None of the values below was calculated or measured; each is a machine-learned estimate of what the named method would yield. Some random noise has been added.

Within estimated r2SCAN, the relaxed work of adhesion for a film of Ru(0001) on PdCoO2(01-12) (delafossite structure) with a sheet density of 1.2e15 O atoms per cm² at the interface (remark: not checked against measurements) comes to about 0.57 J/m².
This section concerns interstitial Pt added to a vacancy whose nearest neighbours include one Sb in germanium, whose attachment energy (one extra neutral interstitial joining a neutral cluster, positive if bound) in estimated HSE06 is 3.6 eV.
With estimated HSE06, the binding energy (neutral pair relative to its separate neutral parts, positive if bound) for a complex of the Cu_Ga substitutional defect and Mg on the Ga sublattice at nearest-neighbour separation in zinc-blende GaSb is 0.5 eV.
With the estimated HSE06 functional, the pair dissociation energy (energy needed to split the neutral pair into isolated neutral defects) for an extra Li atom between lattice sites in the first coordination shell of a single As atom replacing O in monoclinic HfO2 works out to 2.5 eV.
In estimated r2SCAN, the interfacial dopant segregation energy associated with substitutional Al at the junction of ScPt3 and Si(001) (remark: an idealized interface) is -1.2 eV.
Density functional theory with estimated r2SCAN+rVV10 puts the relaxed film-substrate work of separation for the interface between Ir(111) and B-ended aluminium diboride-type VB2(0001) containing N at 0.44 monolayer coverage (remark: this method has passed no lab check, and failed one on pairs that react) at 1.7 J/m².
Turning to Fe at an interstitial site added to a monovacancy with two C substituted in its first shell in Si, the estimated HSE06 neutral-interstitial binding energy amounts to about 3.4 eV.
The table lists the estimated HSE06 trapping energy (energy released when the neutral cluster binds one more neutral interstitial) for the defect in germanium made by adding Mn at an interstitial site to a vacancy whose nearest neighbours include two Be as 2.65 eV.
Using estimated HSE06, we find that the defect-pair binding energy (all species neutral, positive for attraction) for an interstitial Au atom immediately neighbouring a substitutional Zr atom in Si (Fd-3m) is 2.3 eV.
